{"formula": "Li1 Sm2 Te5 Y1", "sg": "Cmc21, no. 36", "xc": "ML-r2SCAN+rVV10", "hole effective mass mh* [m_0]": 0.48}
{"formula": "FeIrS", "sg": "P21/c", "xc": "ML-DFT-r2SCAN", "hole effective mass mh* [m_0]": 1.60}
{"formula": "La6 Se12 U1", "sg": "Imma, no. 74", "xc": "ML-r2SCAN+rVV10", "hole effective mass mh* [m_0]": 2.08}
{"formula": "C12H13N3S", "sg": "P-1, no. 2", "xc": "ML-r2SCAN+rVV10", "hole effective mass mh* [m_0]": 8.5}
{"formula": "Cd1 H10 N6 O14 Zn1", "sg": "Cccm, no. 66", "xc": "ML-r2SCAN+rVV10", "hole effective mass mh* [m_0]": 6.2}
{"formula": "O15 Pd3 S1 Sn4 Zn2", "sg": "P21, no. 4", "xc": "ML-DFT-r2SCAN", "hole effective mass mh* [m_0]": 5.6}
{"formula": "B2 Ca1 S4", "sg": "Cc, no. 9", "xc": "ML-DFT-r2SCAN", "hole effective mass mh* [m_0]": 1.87}
{"formula": "Ag2 Br4 Cu1", "sg": "I-42m, no. 121", "xc": "ML-r2SCAN+rVV10", "hole effective mass mh* [m_0]": 1.88}